Surrogate-model predictions

A N atom occupying an O site paired with a N atom at an interstitial site in bixbyite Y2O3 was studied in surrogate HSE06 (remark: shallow levels aren't counted), where its E(+4/+3) − E_VBM equals 0.95 eV.

Zr on interstitial sites carrying total charge 0 in BAs [F-43m] (zinc-blende) was studied in surrogate r2SCAN, where its migration barrier equals 2.58 eV.

Within ML-predicted HSE06, the nearest-neighbour pair of the W_Zr substitutional defect and Hf occupying one Zr site in monoclinic ZrO2 (remark: shallow levels aren't counted) is found to have a 0/-1 level, VBM-referenced of 4.83 eV.

Bi on Si's site next to Si on C's site in 4H-SiC [P63mc] was studied in ML-predicted HSE06, where its binding energy (positive if they attract) (Bi_Si(+1) + Si_C(0) → Bi_Si–Si_C(+1)) equals 0.16 eV.

Within ML-estimated HSE06, a complex of a Be_i interstitial and interstitial Cl in α-Al2O3 [R-3c] (remark: shallow levels aren't counted) is found to have a transition level above valence band (+1/-1) of 6.5 eV.

The Mn_i-N_i complex in zircon, ZrSiO4 was studied in ML-HSE06 (remark: shallow levels aren't counted), where its (-2/-3) level measured from the valence band maximum equals 6.44 eV.

Within surrogate HSE06, a single Re atom replacing Si next to a single Be interstitial in α-quartz SiO2 is found to have a binding energy associated with Re_Si(0) + Be_i(+1) → Re_Si–Be_i(+1) of 2.93 eV.

Within ML-estimated HSE06, one Mg atom in place of a host O atom adjacent to substitutional As on the O site in rock-salt MgO (remark: shallow levels aren't counted) is found to have a thermodynamic +3/+1 level above the valence band of 2.97 eV.

Within ML-HSE06, Cd replacing a Si atom next to an extra, interstitial Na atom in silicon (remark: shallow levels aren't counted) is found to have a +1/0 ionization level above the VBM of 0.14 eV.

Within ML-HSE06, a B_C substitution paired with interstitial Cu in C [Fd-3m] is found to have a binding energy with the Fermi level at the conduction band's bottom of -0.39 eV.

Within ML-estimated HSE06, a tellurium vacancy beside iron in place of one zinc atom in zinc-blende ZnTe (remark: shallow levels aren't counted) is found to have a transition level above valence band (+2/0) of 0.98 eV.

The P_As-Al_i complex in zinc-blende AlAs [F-43m] was studied in surrogate HSE06 (remark: shallow levels aren't counted), where its CBM-referenced depth of ε(+3/+1) equals 1.37 eV.